Surrogate-model predictions

Calculations on the Be–Mg complex (Be(Hf)–Mg(Hf)) in monoclinic hafnia with ML-HSE06 hybrid DFT yield a binding energy (positive if they attract) (Be_Hf(0) + Mg_Hf(-2) → Be_Hf–Mg_Hf(-2)) of 1.07 eV.

With ML-estimated HSE06 hybrid DFT, we obtain for the Te–Ti complex (Te(N)–Ti(Ga)) in wurtzite gallium(III) nitride (space group P63mc, No. 186) a binding energy (positive if they attract) (Te_N(+1) + Ti_Ga(0) → Te_N–Ti_Ga(+1)) of 0.51 eV.

Calculations on the O–H complex (O(La)–H(i)) in A-type lanthana with surrogate HSE06 hybrid DFT yield a binding energy (positive if they attract) (O_La(-3) + H_i(-1) → O_La–H_i(-4)) of 0.92 eV.

Calculations on the F–Cu complex (F(S)–Cu(i)) in tungstenite (tungsten disulphide) (space group P63/mmc, No. 194) with ML-predicted HSE06 hybrid DFT yield a binding energy (positive if they attract) (Fermi level at mid-gap) of 0.53 eV.

With surrogate HSE06 hybrid DFT, we obtain for the Nb–Zn complex (Nb(Ga)–Zn(Ga)) in zinc-blende gallium(III) arsenide (space group F-43m, No. 216) a binding energy (positive if they attract) (Fermi level at the valence band's top) of 0.57 eV.

With surrogate HSE06 hybrid DFT, we obtain for the F–Ni complex (F(i)–Ni(i)) in zinc-blende aluminum arsenide (space group F-43m, No. 216) a binding energy (positive if they attract) (F_i(+1) + Ni_i(0) → F_i–Ni_i(+1)) of 0.71 eV.

With estimated HSE06 hybrid DFT, we obtain for F on O's site next to Zn on Zr's site in monoclinic ZrO2 (space group P21/c) a binding energy (positive if they attract) (F_O(+1) + Zn_Zr(0) → F_O–Zn_Zr(+1)) of 0.45 eV.

With surrogate HSE06 hybrid DFT, we obtain for the S–Mn complex (S(O)–Mn(i)) in beta-gallium(III) oxide a binding energy (positive if they attract) (S_O(+2) + Mn_i(+3) → S_O–Mn_i(+5)) of -1.12 eV.

With ML-predicted HSE06 hybrid DFT, we obtain for Mg on Zr's site next to Zn on Hf's site in HfZrO4 (space group Pc) (an ordered alloy) a binding energy (positive if they attract) (Mg_Zr(+1) + Zn_Hf(0) → Mg_Zr–Zn_Hf(+1)) of 1.23 eV.

With ML-estimated HSE06 hybrid DFT, we obtain for the N–Sc complex (N(S)–Sc(Mo)) in 2H-molybdenum disulphide a binding energy (positive if they attract) (N_S(-1) + Sc_Mo(-1) → N_S–Sc_Mo(-2)) of -0.04 eV.

Calculations on the Ga–S complex (Ga(Sb)–S(Sb)) in zinc-blende gallium antimonide (space group F-43m, No. 216) with ML-HSE06 hybrid DFT yield a binding energy (positive if they attract) (Ga_Sb(-2) + S_Sb(+1) → Ga_Sb–S_Sb(-1)) of 0.52 eV.

With ML-estimated HSE06 hybrid DFT, we obtain for the F–Sn complex (F(O)–Sn(Al)) in θ-aluminum oxide (space group C2/m, No. 12) a binding energy (positive if they attract) (between neutral defects) of 3.09 eV.

With estimated HSE06 hybrid DFT, we obtain for the K–Zn complex (K(i)–Zn(i)) in wurtzite zinc(II) oxide (space group P63mc, No. 186) a binding energy (positive if they attract) (K_i(+1) + Zn_i(+2) + 2 e⁻ → K_i–Zn_i(+1)) of -0.39 eV.

With ML-estimated HSE06 hybrid DFT, we obtain for the C–Si complex (C(Ti)–Si(Ti)) in anatase titania a binding energy (positive if they attract) (Fermi level at the host's own trapped hole's level) of 0.65 eV.

With ML-predicted HSE06 hybrid DFT, we obtain for B on In's site next to C on O's site in bixbyite In2O3 (space group Ia-3) a binding energy (positive if they attract) (B_In(0) + C_O(+4) → B_In–C_O(+4)) of 2.26 eV.

Calculations on the vacancy–Cl complex (v(Ge)–Cl(i)) in diamond-cubic germanium with estimated HSE06 hybrid DFT yield a binding energy (positive if they attract) (v_Ge(-3) + Cl_i(+1) → v_Ge–Cl_i(-2)) of 2.23 eV.

With ML-estimated HSE06 hybrid DFT, we obtain for the Mo–O complex (Mo(Al)–O(N)) in w-aluminum nitride a binding energy (positive if they attract) (Mo_Al(+3) + O_N(+1) → Mo_Al–O_N(+4)) of -2.22 eV.

Calculations on P on Se's site next to Sn on W's site in 2H-WSe2 (space group P63/mmc) with estimated HSE06 hybrid DFT yield a binding energy (positive if they attract) (Fermi level at the conduction band's bottom) of -0.98 eV.

Calculations on Be on Ti's site next to In on Ti's site in tetragonal SrTiO3 (space group I4/mcm) with ML-predicted HSE06 hybrid DFT yield a binding energy (positive if they attract) (between neutral defects) of 0.49 eV.

With surrogate HSE06 hybrid DFT, we obtain for the Mo–S complex (Mo(Sc)–S(O)) in cubic scandia a binding energy (positive if they attract) (Mo_Sc(+3) + S_O(+4) → Mo_Sc–S_O(+7)) of -2.54 eV.

Calculations on the P–Be complex (P(B)–Be(i)) in h-boron nitride (space group P63/mmc, No. 194) with ML-HSE06 hybrid DFT yield a binding energy (positive if they attract) (Fermi level at the valence band's top) of -3.27 eV.

With ML-HSE06 hybrid DFT, we obtain for F on O's site next to Se on O's site in rutile GeO2 (space group P42/mnm) a binding energy (positive if they attract) (F_O(+1) + Se_O(+2) → F_O–Se_O(+3)) of -0.32 eV.

Calculations on P on C's site next to interstitial Co in 4H-SiC (space group P63mc) with ML-predicted HSE06 hybrid DFT yield a binding energy (positive if they attract) (P_C(+1) + Co_i(+1) → P_C–Co_i(+2)) of -0.43 eV.

Calculations on the O–Ti complex (O(F)–Ti(Ca)) in α-calcium fluoride with ML-HSE06 hybrid DFT yield a binding energy (positive if they attract) (O_F(0) + Ti_Ca(+2) → O_F–Ti_Ca(+2)) of 0.56 eV.

Calculations on C on In's site next to O on P's site in zinc-blende InP (space group F-43m) with ML-HSE06 hybrid DFT yield a binding energy (positive if they attract) (C_In(+1) + O_P(+1) → C_In–O_P(+2)) of 0.81 eV.

Calculations on the Be–C complex (Be(i)–C(i)) in c-silicon with estimated HSE06 hybrid DFT yield a binding energy (positive if they attract) (Be_i(+1) + C_i(0) → Be_i–C_i(+1)) of 2.2 eV.

Calculations on the Cu–Ge complex (Cu(Zn)–Ge(Zn)) in sphalerite (zinc sulphide) with ML-predicted HSE06 hybrid DFT yield a binding energy (positive if they attract) (between neutral defects) of 1.26 eV.

With ML-HSE06 hybrid DFT, we obtain for the Cl–Si complex (Cl(C)–Si(C)) in cubic diamond (carbon) a binding energy (positive if they attract) (between neutral defects) of 0.44 eV.

With ML-HSE06 hybrid DFT, we obtain for the Lu–H complex (Lu(In)–H(i)) in CuAu-I ordered GaInAs2 (space group P-4m2, No. 115) (an ordered alloy) a binding energy (positive if they attract) (between neutral defects) of 0.16 eV.

Calculations on the Be–Zn complex (Be(Ge)–Zn(Si)) in zinc-blende SiGe (an ordered alloy) with estimated HSE06 hybrid DFT yield a binding energy (positive if they attract) (Be_Ge(-2) + Zn_Si(0) + h⁺ → Be_Ge–Zn_Si(-1)) of 0.51 eV.

Calculations on the Ge–P complex (Ge(Zn)–P(Zn)) in InGaZnO4 (IGZO) (space group P2/m, No. 10) (an ordered alloy) with ML-estimated HSE06 hybrid DFT yield a binding energy (positive if they attract) (Ge_Zn(+2) + P_Zn(+1) + e⁻ → Ge_Zn–P_Zn(+2)) of -0.32 eV.

With surrogate HSE06 hybrid DFT, we obtain for the Se–Si complex (Se(N)–Si(N)) in beta-silicon nitride a binding energy (positive if they attract) (Se_N(+1) + Si_N(+1) → Se_N–Si_N(+2)) of -0.38 eV.